Surrogate-model predictions

crystal	symmetry	system	functional	result
m-HfO2	-	Cu_i–Ag_Hf pair	ML-HSE06	binding energy (positive if they attract) (Fermi level at the host's own trapped hole's level) 0.1 eV
3C-SiC	F-43m	Zr diffusing interstitially, q = 0	estimated r2SCAN	migration barrier 1.86 eV